{"compound": "rhombohedral Ru3Sb2Ti2", "space_group": "R3m, #160", "method": "ML-r²SCAN", "remark": "without LO-TO splitting", "maximum zone-center phonon frequency (no LO-TO splitting) [1/cm]": 265}
{"compound": "monoclinic Mn2Te13 (001) surface", "space_group": "P2_1/m, #11", "method": "ML-r2SCAN+rVV10", "γ_surf [J m-2]": 0.2}
{"compound": "orthorhombic NiP2Ti2", "space_group": "Immm, #71", "method": "ML-GGA-PBEsol", "K0 [GPa]": 178}
{"compound": "SrH2(001)/Sr3SiO5(100) interface, fit 2", "method": "ML-r2SCAN+rVV10", "remark": "this method failed a lab check", "interfacial work of separation [J m-2]": 1.0}
{"compound": "triclinic Ag6BeMgSi3Te16Zn5", "space_group": "P-1, #2", "system": "iron at the zinc position", "method": "an ML model of the study of a defect (r2SCAN+rVV10, against HSE06's band edges)", "remark": "further charges may be stable", "ΔHf of the defect at EF = E_VBM + Eg/2 in its most favorable growth limit [eV]": 0.4}
{"compound": "Pm-3m HfRu(100) on F-43m NbRuSb(110)", "method": "ML-r2SCAN+rVV10 with HSE06 band edges", "remark": "this method failed a lab check", "barrier height ΦBn [eV]": 0.5}
{"compound": "monoclinic C2H4LiO5P", "space_group": "P2_1/c, #14", "method": "ML-r2SCAN+rVV10", "rigidity modulus [GPa]": 13}
{"compound": "V2AlC(0001)/cubic HfO2(110) interface", "method": "ML-r2SCAN+rVV10", "remark": "this method failed a lab check", "interfacial work of separation [J m-2]": 2.3}
{"compound": "hexagonal ordered SbTe0.5Se1.5P", "space_group": "P6/mmm, #191", "system": "neutral missing tellurium atom, at the Te-rich extreme", "method": "ML-r2SCAN+rVV10", "ΔEf [eV]": 0.7}
{"compound": "trigonal Au2CW2 (0001) surface", "space_group": "P-3m1, #164", "method": "ML-RPBE", "adsorption energy of atomic hydrogen at the GGA-RPBE level [eV]": 0.3}
{"compound": "cubic Ba2MgO6W", "space_group": "Fm-3m, #225", "method": "ML-HSE", "predicted bandgap [eV]": 4.4}
{"compound": "a-C:H (85 at.% C and 15 at.% H, 3.156 g/cc)", "method": "ML-r2SCAN+rVV10", "remark": "a learned potential made the glass", "Young's modulus [GPa]": 709}
{"compound": "YSb on AlGaSb2(110)", "method": "ML-r²SCAN", "specific interface energy γi [J m-2]": 0.6}
{"compound": "tetragonal BO4P", "space_group": "I-4, #82", "system": "bismuth at the oxygen position", "method": "ML-r2SCAN with HSE06 band edges", "remark": "further charges may be stable", "ε(−/0) − Ev [eV]": 5.9}
{"compound": "a-Al2O3 covered by PtTi, interfacial oxygen 4.5 nm⁻²", "method": "ML-r²SCAN", "remark": "a learned potential made the glass", "unrelaxed interfacial separation energy per unit area [J m-2]": 3.1}
{"compound": "trigonal Ac2CsSbTe2 (01-13) surface", "space_group": "P-3m1, #164", "method": "ML-r2SCAN+rVV10", "γ_surf [J m-2]": 0.5}